# Machine-learning estimates for known or invented materials

We ran ML-r2SCAN+rVV10 on cubic LaH2(110) on a L12-ordered CuAu3(100) substrate and found that its shortest distance across is 2.1 Å.

We ran ML-r²SCAN on BaSr2Al4 [P-62m] and found that its width of hyperbolic range is 0.00 eV.

When orthorhombic LaZn [No. 63] is calculated with ML-r²SCAN, the lowest plasma frequency is 3.2 eV.

When Sc2V6Cu2SiPd4 [Pm-3] is calculated with ML-r²SCAN, the cohesive energy with spin-orbit coupling is 4.7 eV/atom.

We ran ML-r²SCAN on AgHg2InS4 [I-42m] and found that its largest longitudinal g is 103 mV m/N.

We ran ML-r²SCAN on monoclinic Ta5ZrC4 [No. 12] and found that its density is 13 g/cm³.

When orthorhombic Ti3NiIr2Zn2Ag [No. 38] is calculated with ML-r²SCAN, the transverse sound speed is 2.5 km/s.

We ran ML-r²SCAN on orthorhombic EuPO3 [No. 62] (absolute temperature 300 K) and found that its four phonon percent of heat carrying phonons scattering is 8.

When rhombohedral Mg2PtTe [No. 166] is calculated with ML-r²SCAN (remark: probably metallic, and in good metals electrons carry most of the heat), the minimum lattice thermal conductivity is 0.50 W/(m K).

When monoclinic Cu2MgGeTe2S2 [No. 5] is calculated with ML-r²SCAN, the cohesive energy with spin-orbit coupling is 3.4 eV/atom.

When orthorhombic NaAg(CO2)2 [No. 43] is calculated with ML-r²SCAN, the largest longitudinal e is 0.1 C/m².

When triclinic ZnIn2TeS3 [No. 1] is calculated with ML-r2SCAN + spin-orbit coupling, the valence spin splitting coefficient α is 0.263 eV Å.

When VTiAu2 [P21/m] is calculated with ML-r²SCAN, the resistivity times mean free path along worst axis is 35 ×10⁻¹⁶ Ω m².

We ran ML-r²SCAN on hexagonal Mg4In8Pd2Rh3Au3 [No. 194] and found that its universal anisotropy index is 0.18.

We ran ML-r2SCAN+U on rhombohedral Gd7Mo7O30 [No. 148] (absolute temperature 300 K) and found that its isochoric heat capacity is 2.5 MJ/(m³ K).

When monoclinic SnSeO5 [No. 9] is calculated with ML-r2SCAN+rVV10, the net moment is 0.00 μB per atom.